Machine-learning estimates for known or invented materials (not first-principles results)

formula	space group	case	functional	migration barrier [eV]
Pb3Zr12O10	Fm-3m	O migration by the vacancy mechanism, path: the easiest	ML-r2SCAN on a learned potential's paths	1.83
MnO₆Sr₂Zr	I4/m, tetragonal	interstitial Sr (Srᵢ) diffusion, ion charge: 1, path: the easiest	ML-HSE06 on a learned potential's paths	0.97
O₆Sc₂SnTi	P3̄, trigonal	Ti vacancy (Va(Ti)) diffusion, ion charge: 2, path: the easiest	ML-HSE06 on a learned potential's paths	2.08
Mg₉Rh₃Zr	C2/m, monoclinic	Mg vacancy (Va(Mg)) diffusion, path: the easiest	ML-r2SCAN on a learned potential's paths	0.42
NiO₃Zr	R3c, rhombohedral	O vacancy (Va(O)) diffusion, ion charge: -2, path: the easiest	ML-r2SCAN on a learned potential's paths	0.88
Nb3O4	P63/m	O migration by the interstitial mechanism, path: the easiest	ML-r2SCAN on a learned potential's paths	1.06
SrAs3	C2/m	Sr migration by the vacancy mechanism, path: the easiest	ML-r2SCAN on a learned potential's paths	1.00
Ru₇V	P6̄m2, hexagonal	Ru vacancy (Va(Ru)) diffusion, path: the easiest	ML-r2SCAN on a learned potential's paths	1.86
SrCaAl2Te4O3	P3m1	Ca migration by the interstitial mechanism, charge: 2, path: the easiest	ML-HSE06 on a learned potential's paths	0.79
Al₂B₅	P2₁/m, monoclinic	interstitial B (Bᵢ) diffusion, path: the easiest	ML-r2SCAN on a learned potential's paths	0.71
CsH₉C₁₁N₂Cl₂O₅	P1̄, triclinic	Cs vacancy (Va(Cs)) diffusion, ion charge: 1, path: the easiest	ML-r2SCAN+rVV10 on a learned potential's paths	0.65
K₄Se₄Si	P4₂/nmc, tetragonal	Se vacancy (Va(Se)) diffusion, ion charge: -2, path: the easiest	ML-r2SCAN+rVV10 on a learned potential's paths	0.77
AgBeGaS3	Cm	Ag migration by the vacancy mechanism, charge: 1, path: the easiest	ML-HSE06 on a learned potential's paths	0.57
SrNb₂O₆ (strontium metaniobate)	Pbam, orthorhombic	O vacancy (Va(O)) diffusion, ion charge: -2, path: the easiest	ML-r2SCAN on a learned potential's paths	0.58
HgMg₃S₄	Pmn2₁, orthorhombic	interstitial Mg (Mgᵢ) diffusion, ion charge: 2, path: the easiest	ML-r2SCAN+rVV10 on a learned potential's paths	0.85
AsAuO₃	C2/m, monoclinic	Au vacancy (Va(Au)) diffusion, ion charge: 2, path: the easiest	ML-HSE06 on a learned potential's paths	1.08